crystal; symmetry; theory; interband ε2 (3 eV)
Hg3Cd3In; I4mm; ML-r2SCAN; 5.90
MnCo2LaP; I4mm, #107; ML-r2SCAN; 13.1
GaAg2Ge2; P4/mbm, #127; ML-r2SCAN; 11.7
Na3Yb4Ge2B4C4; P4mm; ML-r2SCAN; 5.30
Ba2PtSbCo; P4/mmm, #123; ML-r2SCAN+rVV10; 10.0
Al3Cu2NiHf3; P-62m, #189; ML-r2SCAN; 13.8
ordered K0.5Rb0.5Au2; Fd-3m, #227; ML-r2SCAN; 6.36
In3Ni2Ti; P4/mmm, #123; ML-r2SCAN; 14.7
Ga3Zn8La3; Immm, #71; ML-r2SCAN; 11.6
Os3RhPt4; I4/mmm, #139; ML-r2SCAN; 17.1
Au2VNi; F-43m, #216; ML-r2SCAN; 15.1
Sn7Ni2Ga3Sc14Ba14; Pm, #6; ML-r2SCAN; 10.7
VB; I41/amd; ML-r2SCAN; 16.3
Au25Pd35Ni3; I-4m2, #119; ML-r2SCAN; 10.2
AuPd3Zn7Sr2; Pmma, #51; ML-r2SCAN; 5.93
La6RuZn2; P-62m; ML-r2SCAN; 10.7
IrRh2Zn; Amm2, #38; ML-r2SCAN; 17.2
Al4FeGe2; R-3m, #166; ML-r2SCAN; 27.5
InTi8Sb2; C2/m, #12; ML-r2SCAN; 14.5
Cu3PdCa2As4; P-4m2, #115; ML-r2SCAN; 11.1
Y2Ti4Al2GaAs9; P3m1; ML-r2SCAN; 14.4
C15 Ni2Gd; -; ML-r2SCAN; 15.5
SrMg2Mn5SiNiGe; P4mm, #99; ML-r2SCAN; 12.2
Ga4Pd3Zr2; Cmce, #64; ML-r2SCAN; 11.5